Surrogate-model predictions

surrogate HSE predicts that Br on O's site next to Sn on Al's site in α-Al2O3 [R-3c] has an association energy (positive = bound) for (Br_O-Sn_Al)²⁻ from Br_O⁻ + Sn_Al⁻ of 0.89 eV.
ML-r²SCAN predicts that W interstitial migration in 3C-CSi [F-43m, cubic] (q = +2) has a migration barrier of 2.2 eV.
ML-estimated HSE predicts that Ba replacing Hf adjacent to B replacing Hf in m-HfO2 has an association energy (positive = bound) for neutral pair from neutral constituents of 2.32 eV.
surrogate HSE gives a Si interstitial adjacent to a Pt substitutional in Si-I an association energy (positive = bound) for (Pt_Si-Si_i)⁻ from Pt_Si⁻ + Si_i⁰ of 2.42 eV.
estimated HSE predicts that Sr replacing Hf adjacent to P replacing Si in zircon-type HfO4Si (remark: shallow levels aren't counted) has an ε(+/−) − Ev of 0.78 eV.
surrogate HSE gives a Li interstitial defect adjacent to Li replacing Si in quartz (O2Si) [P3_221, trigonal] (remark: shallow levels aren't counted) an ε(+/0) − Ev of 1.13 eV.
estimated HSE predicts that a N interstitial defect adjacent to a Cl interstitial defect in CaF2 [Fm-3m, cubic] has an association energy (positive = bound) for (Cl_i-N_i)⁺ from Cl_i⁰ + N_i⁺ of 1.01 eV.
estimated HSE predicts that Te replacing N adjacent to Si replacing Al in wurtzite AlN has an association energy (positive = bound) for Fermi level in the middle of the gap of -0.37 eV.